Predictions of a model fitted to DFT for known or invented materials (not simulated directly).

With ML-r2SCAN meta-GGA, we obtain for Ta$_{2}$Nb$_{2}$Co$_{9}$Rh$_{3}$ [P-1] an estimated band gap of 0.0 eV. With ML-r2SCAN+rVV10, we obtain for W$_{10}$S$_{19}$ [Pmc2$_{1}$] an electron effective mass of 1.0 electron masses. Calculations on BaTeAsS [P1] with ML-r2SCAN+rVV10 yield an electron effective mass of 0.4 electron masses. Calculations on BaCoIrC$_{2}$ [I4/mmm] with ML-r2SCAN meta-GGA yield a shear modulus of 57 GPa.